| Crystal | Space group | System | Functional | Remark | Result |
|---|---|---|---|---|---|
| triclinic In3CoY4O12 | P-1, #2 | at T = 300 K | ML-r²SCAN+U | - | lattice contribution to thermal conductivity in the isotopically pure limit 4.4 W/m·K |
| monoclinic Rb9Cs3Te4F4(10-1) | Cm, #8 | - | ML-r²SCAN+rVV10 | - | ionization energy 2.87 eV |
| Re(0001)/WB(110) (α-MoB type) | - | - | ML-r²SCAN+rVV10 | this method failed a lab check | work of separation 4.81 J/m² |
| RbBrO4 | Pnma | - | ML-PBE0 | - | clamped-ion dielectric permittivity ε(∞) 2.15 |
| triclinic CdCs3Te3 | P-1, #2 | point defect Cd_Te | ML-HSE06 | further charges may be stable | acceptor ionization energy (0/-) 1.66 eV |
| In3AsS6 | Pmc21 | (010) surface, from the bulk band edges | ML-HSE06 | - | ionization energy 6.82 eV |
| Ge/In0.0625Al0.6875Ga0.25As on GaAs(001) | - | - | ML-HSE06 with spin–orbit coupling | this method failed a lab check | CBM of In0.0625Al0.6875Ga0.25As relative to Ge 0.17 eV |
| V2C/diamond(001) | - | - | ML-r²SCAN with HSE06 band edges | this method failed a lab check | barrier height Φ_Bn 3.92 eV |
| BeMo7IrSeS16 | Cm | - | ML-r²SCAN+D4 | - | rigidity modulus 33.9 GPa |
| SrMg6Si2 | C2221 | - | ML-r²SCAN | - | incompressibility 45.4 GPa |
| melt-quenched amorphous Te-Ga-Ge-Se (24 at.% Ga, 20 at.% Ge and 8 at.% Se, balance Te) | - | - | ML-r²SCAN+rVV10 | a learned potential made the glass | dens. 5.28 g/cc |
| monoclinic C8H12Cl2O4 | P2_1/c, #14 | point defect V_Cl | ML-r²SCAN+rVV10 with HSE06 band edges | further charges may be stable | charge-state transition level (+/0) referenced to the VBM 2.02 eV |
| monoclinic SrSb2IrOs | Pm, #6 | - | ML-r²SCAN | - | incompressibility 107 GPa |
| Fm-3m NbC(100) on C2/c MgGeO3(110) | - | - | ML-r²SCAN+rVV10 with HSE06 band edges | this method failed a lab check | barrier height Φ_Bn 0.30 eV |
| tetragonal W2Pt2Mg | I4/mmm, #139 | - | ML-r²SCAN+rVV10 | - | predicted bandgap energy 0.00 eV |
| cubic Re2N3 | Im-3m, #229 | - | ML-r²SCAN | - | ΔH_f 0.16 eV atom⁻¹ |
| orthorhombic SnK4O3 | Cmc2_1, #36 | - | ML-r²SCAN | - | effective mass of a hole (m*_h) 3.4 m_e |
| Sc/ZnO(0001) | - | - | ML-r²SCAN | - | interfacial energy -7.10 J/m² |
| tetragonal Pt2PdTa(101) | I4/mmm, #139 | - | ML-RPBE | - | H adsorption energy (RPBE) -0.38 eV |
| a-Lu2Zr2O7 on an InGaP2 substrate | - | - | ML-r²SCAN with hybrid band edges | a learned potential made the glass; this method failed a lab check | ΔE_c (barrier for electrons) 1.77 eV |
| tetragonal Ru3ZnLi4(001) | P-4, #81 | - | ML-PBEsol | - | work function φ 2.81 eV |
| triclinic RbV3O12Te2 | P-1, #2 | - | ML-r²SCANh | - | static dielectric constant 17.4 |
| orthorhombic Ga2RhCa | Cmcm, #63 | - | ML-r²SCAN | - | predicted bandgap energy 0.00 eV |
| trigonal Ca3SrN2I2 | P3m1, #156 | - | ML-HSE06 | - | predicted bandgap energy 3.22 eV |
| tetragonal Ta4SiB(221) | P4/mcc, #124 | - | ML-r²SCAN | - | work function φ 4.19 eV |
| La4Sb3As | Pm-3m | - | ML-r²SCAN+rVV10 | - | predicted bandgap energy 0.00 eV |
| a-SiO2 covered by Lu3Mo | - | - | ML-r²SCAN | a learned potential made the glass | work of separation W_sep without relaxation 3.11 J/m² |
| monoclinic TiZnO2F2 | Pc, #7 | - | ML-r²SCANh | without LO-TO splitting | top zone-centre optical mode 813 1/cm |
| Y3VFe8 | R3m | - | ML-r²SCAN | - | plasma frequency 2.71 eV |
| trigonal PuZr2O6 | P-3m1, #164 | - | ML-HSE06 | - | predicted bandgap energy 3.02 eV |
| rhombohedral yttrium oxychloride | R-3m, #166 | - | ML-r²SCAN | - | average linear thermal expansion coefficient at room temperature 14.4 ppm/°C |
| CuLa3Pd | P-1 | (1-10) surface | ML-r²SCAN | - | work function φ 2.80 eV |